Crystal & Method & Result \\
\hline
Si(100)/Cs$_{2}$PbCl$_{6}$(100) heterointerface & ML-r²SCAN+rVV10 with HSE06 band edges & valence band offset of Si with respect to Cs$_{2}$PbCl$_{6}$ 1.6 eV \\
GeAsSe(001)/Sb$_{2}$Te$_{3}$(0001) heterointerface & ML-r²SCAN+rVV10 with HSE06 band edges & valence band offset of GeAsSe with respect to Sb$_{2}$Te$_{3}$ -1.2 eV \\
Na$_{4}$OI$_{2}$(001)/InAs(110) heterointerface & ML-r²SCAN+rVV10 with HSE06 band edges & valence band offset of Na$_{4}$OI$_{2}$ with respect to InAs -0.7 eV \\
CaPtF$_{6}$(01-12)/KMgF$_{3}$(110) heterointerface, coincidence cell 3 & ML-r²SCAN+rVV10 with HSE06 band edges & valence band offset of CaPtF$_{6}$ with respect to KMgF$_{3}$ 1.4 eV \\
Ba$_{4}$As$_{2}$O(001)/InSb(100) heterointerface & ML-r²SCAN+rVV10 with HSE06 band edges & valence band offset of Ba$_{4}$As$_{2}$O with respect to InSb -0.5 eV \\
P4/nmm LaOF(100) on P3221 SiO2(10-11), fit 4 & ML-r²SCAN+rVV10 with HSE06 band edges & valence band offset of LaOF with respect to SiO$_{2}$ 1.9 eV \\
YNbO$_{4}$(010)/TlF(100) heterointerface & ML-r²SCAN+rVV10 with HSE06 band edges & valence band offset of YNbO$_{4}$ with respect to TlF -1.7 eV \\
Pmn21 Ag3PSe4(010) on Fm-3m PbTe(100) & ML-r²SCAN+rVV10 with HSE06 band edges & valence band offset of Ag$_{3}$PSe$_{4}$ with respect to PbTe -0.7 eV \\
SnSe(010) (Cmcm)/TaRuSb(110) heterointerface & ML-r²SCAN+rVV10 with HSE06 band edges & valence band offset of SnSe with respect to TaRuSb 0.0 eV \\
F-43m CuI(110) on F-43m GaAs(100) & ML-r²SCAN+rVV10 with HSE06 band edges & valence band offset of CuI with respect to GaAs -0.2 eV \\
Cmcm La3TaO7(110) on Pnma PbCl2(100) & ML-r²SCAN+rVV10 with HSE06 band edges & valence band offset of La$_{3}$TaO$_{7}$ with respect to PbCl$_{2}$ 0.6 eV \\
PtF$_{4}$(010)/Ba$_{2}$ZnN$_{2}$(001) heterointerface & ML-r²SCAN+rVV10 with HSE06 band edges & valence band offset of PtF$_{4}$ with respect to Ba$_{2}$ZnN$_{2}$ -1.7 eV \\
hexagonal GaN(10-10)/Y$_{2}$O$_{3}$(110) heterointerface & ML-r²SCAN+rVV10 with HSE06 band edges & valence band offset of GaN with respect to Y$_{2}$O$_{3}$ 1.4 eV \\
BaS(100)/SnO$_{2}$(110) heterointerface, coincidence cell 3 & ML-r²SCAN+rVV10 with HSE06 band edges & valence band offset of BaS with respect to SnO$_{2}$ 2.3 eV \\
Ag$_{3}$PS$_{4}$(010)/Si(110) heterointerface, coincidence cell 3 & ML-r²SCAN+rVV10 with HSE06 band edges & valence band offset of Ag$_{3}$PS$_{4}$ with respect to Si -0.7 eV \\
VS$_{4}$(010)/AlAs(100) heterointerface & ML-r²SCAN+rVV10 with HSE06 band edges & valence band offset of VS$_{4}$ with respect to AlAs -0.1 eV \\
Ca$_{2}$Ta$_{2}$O$_{7}$(100)/BaSb$_{2}$O$_{6}$(10-12) heterointerface & ML-r²SCAN+rVV10 with HSE06 band edges & valence band offset of Ca$_{2}$Ta$_{2}$O$_{7}$ with respect to BaSb$_{2}$O$_{6}$ 2.5 eV \\
Ima2 Ba2In2O5(100) on Fdd2 Sr3As4(110) & ML-r²SCAN+rVV10 with HSE06 band edges & valence band offset of Ba$_{2}$In$_{2}$O$_{5}$ with respect to Sr$_{3}$As$_{4}$ -1.0 eV \\
Ba$_{2}$CaWO$_{6}$(001)/ZnGa$_{2}$O$_{4}$(100) heterointerface & ML-r²SCAN+rVV10 with HSE06 band edges & valence band offset of Ba$_{2}$CaWO$_{6}$ with respect to ZnGa$_{2}$O$_{4}$ 0.9 eV \\
F-43m CdSe(110) on Pm-3m SrTiO3(110), fit 2 & ML-r²SCAN+rVV10 with HSE06 band edges & valence band offset of CdSe with respect to SrTiO$_{3}$ 1.6 eV \\
InGaN$_{2}$(100) [wurtzite (11-20)]/SrO$_{2}$(001) heterointerface, coincidence cell 2 & ML-r²SCAN+rVV10 with HSE06 band edges & valence band offset of InGaN$_{2}$ with respect to SrO$_{2}$ 1.4 eV \\
PbS(110)/Mg$_{2}$Si(111) heterointerface & ML-r²SCAN+rVV10 with HSE06 band edges & valence band offset of PbS with respect to Mg$_{2}$Si -0.6 eV \\
Ge(110)/Ba$_{2}$ZnN$_{2}$(001) heterointerface & ML-r²SCAN+rVV10 with HSE06 band edges & valence band offset of Ge with respect to Ba$_{2}$ZnN$_{2}$ 0.3 eV \\
CsH(110)/hexagonal CdS(11-20) heterointerface & ML-r²SCAN+rVV10 with HSE06 band edges & valence band offset of CsH with respect to CdS 0.2 eV \\